# Learned estimates of DFT results for known or invented materials

With ML-DFT-HSE06, we obtain for an Au substitutional on Te in Bi₂STe₂ (P2₁/m) (remark: further charges may be stable) a (1+/0) thermodynamic transition level above the valence band edge of 0.43 eV.